crystal; space group; case; method; remark; result
amorphous Ga₀.₀₅Si₀.₁₂As₀.₁Te₀.₆₇S₀.₀₆; -; -; ML-HSE06; a learned potential made the glass; predicted energy gap excluding band tails 1.45 eV
Sr5Mg2Nb3As3O23; I4/mmm; (112) surface; ML-r²SCAN; -; surface energy per unit area 1.05 J/m^2